Estimates for ideal, clean interfaces

| Formula | Theory | Remark | Result |
|---|---|---|---|
| La(111) on NaTaO3(120) (orthorhombic perovskite structure) | estimated r²SCAN+rVV10 | this method failed a lab check: a work of adhesion's change between two substrates | interfacial cleavage energy 1.71 J m⁻² |
| P63/mmc C(0001) on P63/mmc Ru(10-10) | estimated r²SCAN+rVV10 | - | work of separation (WoS) 0.82 J m⁻² |
| YPd3(111)/ZrIr3(111) | estimated r²SCAN+rVV10 | - | work of separation (WoS) 4.4 J m⁻² |
| La2O2Se(01-11)/Na2S(111) | estimated r²SCAN+rVV10 | - | work of separation (WoS) 0.36 J m⁻² |
| GaBO3(10-14)/Ca2Si(100) | estimated r²SCAN+rVV10 | - | work of separation (WoS) 1.09 J m⁻² |
| IrO2(100)/HgCdO2(11-1) | estimated r²SCAN+rVV10 | this method failed a lab check: work of separation | work of separation (WoS) 1.45 J m⁻² |
| P6222 NbGe2(0001) on P63/mmc Co(0001) | estimated r²SCAN+rVV10 | - | work of separation (WoS) 3.76 J m⁻² |
| Pm-3m SrHg(111) on P-3m1 MgCl2(0001) | estimated r²SCAN+rVV10 | this method failed a lab check: work of separation | work of separation (WoS) 0.3 J m⁻² |